Machine-learning estimates, not calculations

estimated HSE06 predicts that the complex formed by K replacing Si and Ge replacing Hf (K_Si–Ge_Hf) in hafnon (HfSiO4) has an E_bind for EF at midgap (energy released on pairing) of 1.32 eV.

estimated HSE06 gives the complex formed by interstitial Fe and a vacant O site (Fe_i–Va_O) in alpha-quartz SiO2 [P3_221, No. 154] an E_bind for neutral pair from neutral constituents (energy released on pairing) of 0.63 eV.

surrogate HSE06 gives Mg on Ge's site next to interstitial Be in α-quartz GeO2 [P3121] an E_bind for EF at midgap (energy released on pairing) of 3.62 eV.

surrogate HSE06 gives Sn on Ga's site next to interstitial F in wurtzite GaN [P63mc] an E_bind for neutral pair from neutral constituents (energy released on pairing) of 3.14 eV.

ML-estimated HSE06 gives the complex formed by interstitial K and interstitial Fe (K_i–Fe_i) in diamond-cubic Ge (remark: shallow levels aren't counted) a double donor level (+2/+1) above Ev of 0.21 eV.

ML-estimated HSE06 predicts that migration of the B interstitial in LiTaO3 [R3c, No. 161] (rhombohedral, -1 charge state) has a migration barrier of 1.23 eV.

ML-HSE06 gives the complex formed by a vacant In site and K replacing Ga (Va_In–K_Ga) in InGaZnO4 [P2/m, No. 10] (compositionally ordered alloy) an E_bind for neutral pair from neutral constituents (energy released on pairing) of 2.22 eV.

ML-estimated HSE06 gives Li on In's site next to interstitial O in bixbyite In2O3 [Ia-3] (remark: shallow levels aren't counted) a double donor level (+2/+1) above Ev of 0.53 eV.

ML-predicted HSE06 gives the complex formed by Se replacing P and Cl replacing P (Se_P–Cl_P) in zinc blende InP [F-43m, No. 216] an E_bind for neutral pair from neutral constituents (energy released on pairing) of 0.16 eV.

ML-predicted HSE06 predicts that the complex formed by Fe replacing Al and Fe replacing Al (Fe_Al–Fe_Al) in corundum (Al2O3) (remark: shallow levels aren't counted) has a transition level (−3/−4) above Ev of 7.97 eV.

surrogate HSE06 predicts that the complex formed by interstitial O and Si replacing N (O_i–Si_N) in w-AlN (remark: shallow levels aren't counted) has a transition level (−1/−3) above Ev of 4.22 eV.

ML-HSE06 gives migration of the Nb interstitial in Sc2O3 [Ia-3, No. 206] (bixbyite, +5 charge state) a migration barrier of 2.29 eV.

ML-predicted HSE06 predicts that the complex formed by interstitial N and Sc replacing Hf (N_i–Sc_Hf) in monoclinic HfO2 (remark: shallow levels aren't counted) has a transition level (−2/−4) above Ev of 3.94 eV.

estimated HSE06 predicts that F on As's site next to Se on As's site in zinc-blende GaAs [F-43m] has an E_bind for (F_As-Se_As)^+1 from F_As^0 + Se_As^+1 (energy released on pairing) of 0.48 eV.

estimated HSE06 gives the complex formed by interstitial Ni and interstitial Cu (Ni_i–Cu_i) in MgO [Fm-3m, No. 225] an E_bind for (Cu_i-Ni_i)^+4 from Cu_i^+2 + Ni_i^+2 (energy released on pairing) of -1.3 eV.

ML-estimated HSE06 predicts that Mo on Ga's site next to Mo on Ga's site in beta-Ga2O3 [C2/m] has an E_bind for neutral pair from neutral constituents (energy released on pairing) of 0.19 eV.